Neural-network predictions:

ML-r2SCAN+U run on ZnNiSiO4 (space group Cmcm) finished: density = 4.98 g/cm³
ML-r2SCAN meta-GGA run on YbHfMnFe3Cu2P4 (space group P-3m1) finished: log moment slope with log volume = 1.23
ML-r2SCAN meta-GGA run on Zn3Ga16SiAs2 (space group C2/m) finished: interband ε2 (0.5 eV) = 134
ML-r2SCAN+rVV10 run on Ni (001) on top of WC-terminated W2C (110) (remark: this method failed a lab check) finished: contact angle = 55 degrees
ML-r2SCAN meta-GGA run on monoclinic Mn5TmGeB3 (space group #15) finished: states at Fermi level = 0.419 per eV per atom
ML-r2SCAN+rVV10 run on (10-2) monoclinic Mo2CeSe8 surface (space group #8) finished: tensile surface stress averaged over directions = 0.30 N/m
ML-r2SCAN meta-GGA run on monoclinic AlGaAg2Se2O2 (space group #5), at 300 K finished: isochoric heat capacity = 1.93 MJ/(m³ K)
ML-r2SCAN meta-GGA run on rhombohedral Ga4ZnP4S (space group #160) finished: vibrational free energy (600 K) = -105 meV/atom
ML-r2SCAN+rVV10 shifted to the HSE06 gap run on Na3LiGe3Se8 (space group P4/nbm) finished: efficiency of an ideal solar cell 0.5 μm thick by direct absorption = 8.8 %
ML-r2SCAN shifted to the HSE06 gap run on tetragonal TmSF (space group #129) finished: refractive index at 589 nm (along c) = 2.27
ML-HSE06 + SOC run on Si0.125Ge0.84375Sn0.03125/Ga0.0625Al0.9375As interface on Zn0.25Mg0.75S(001) finished: predicted second layer's gap = 1.83 eV
ML-r2SCAN+rVV10 run on orthorhombic Y5AsP4 (space group #71) finished: mean sound speed = 4.10 km/s
ML-r2SCAN meta-GGA run on barium tetragermanate-type BaSi4O9 (space group #150), at 300 K finished: median free path (heat carriers) = 22.1 nm
ML-r2SCAN meta-GGA run on monoclinic V2AlLiO4 (space group #10) finished: volume = 8.90 Å³/atom
ML-r2SCAN meta-GGA run on triclinic AlInZn2Se3Te (space group #1) finished: largest harvesting figure = 0.31 GPa
ML-r2SCAN meta-GGA run on tetragonal CuPd6Ni (space group #123) finished: interband ε2 (3 eV) = 9.7
ML-r2SCAN+rVV10 run on a-Si0.78Al0.22O1.89 (remark: a learned potential made the glass) finished: mean bond length = 1.647 Å
ML-r2SCAN meta-GGA run on trigonal LaAg2KSb2 (space group #164) finished: distance to the next conduction band = 0.18 eV
ML-r2SCAN meta-GGA run on tetragonal CuFeHo4 (space group #123) (remark: probably metallic, and in good metals electrons carry most of the heat) finished: minimum lattice thermal conductivity = 0.433 W/(m K)
ML-r2SCAN meta-GGA run on rhombohedral Ba3Hf4Cu5P6Ru (space group #166) finished: daylight through a 10 nm film = 35.0 %
ML-r2SCAN meta-GGA run on Lu3Sc9Al4Te2O30 (space group P-1) finished: zero point energy = 73.5 meV/atom
ML-r2SCAN meta-GGA run on cubic ScNaBa2O6 (space group #225) finished: predicted least direct gap slope with log volume = -1.08 eV
ML-r2SCAN meta-GGA run on MgTiSiO5 (space group Cc) finished: predicted least direct gap slope with log volume = -0.35 eV
ML-r2SCAN meta-GGA run on trigonal Zn2Cu2La3As4 (space group #164) finished: interband ε2 (1 eV) = 5.44
ML-r2SCAN+U run on monoclinic MoCoCa3SrO8 (space group #12) finished: distance to the next valence band of its spin = 0.058 eV
ML-r2SCAN+rVV10 run on tetragonal ReNbGd4O14 (space group #115) finished: density = 7.32 g/cm³
ML-r2SCAN meta-GGA run on tetragonal Mg2CaSrSi2 (space group #119) finished: bulk over shear modulus = 1.32
ML-r2SCAN meta-GGA run on hexagonal Au4Al3Sr3Ba2 (space group #189) finished: bulk over shear modulus = 3.27
ML-r2SCAN+rVV10 run on Fm-3m Co (110) on top of R-3 SbI3 (01-12) finished: shortest distance across = 2.51 Å
ML-r2SCAN+rVV10 run on R-3m KNdS2 (10-11) on top of I-42d AgAlTe2 (110) finished: shortest distance across = 2.25 Å
ML-HSE06 hybrid DFT run on hexagonal CaNaP3O9 (space group #188) finished: electronic polarisability = 13.5 Å³ per formula unit
ML-r2SCAN+rVV10 run on cubic Th3Y (space group #221) finished: mean interband ε2 from 800 to 2500 nm = 61.2